Estimates, from a fitted model

# ML-estimated elastic stiffness constant C11 [gigapascals]; ML-estimated coefficient of thermal conductivity [W/mK]; ML-estimated formation enthalpy per atom [eV/atom]; ML-estimated Debye temperature [K]; ML-estimated elastic modulus [GPa]
Fe4Zn9DyGe6 | 191, 8.8, -0.22, 360, 150
diphosphorus pentasulfide (P2S5) | 30.4, 3.58, -0.24, 210, 21
Lu3TeH9Se11 | 45.6, 1.13, -0.67, 180, 31
LiPbF3 | 100, 1.35, -2.67, 290, 74
hexagonal Co7N3 (#182) | 280, 4.27, 0.02, 450, 210
SnZr | 176, 13.5, -0.69, 290, 140
OMo2CeSi2 | 288, 3.60, -1.20, 410, 220
Os6La | 348, 12.1, 0.04, 260, 250
Zn4MnPr | 120, 10.9, -0.28, 300, 110
CrGe2 | 211, 3.87, -0.04, 470, 210
K0.3Tl0.7CdF3 | 88, 0.83, -2.31, 230, 52
Zn2Si | 135, 8.5, -0.06, 410, 130
PdY | 126, 47.6, -0.86, 240, 80
Tl3SbO3 | 44.3, 0.82, -0.96, 140, 26
Mo3Sb5.18Te1.82 | 181, 4.23, -0.18, 290, 160
Ta0.74Zn2Cr0.26 | 224, 15.4, -0.11, 330, 190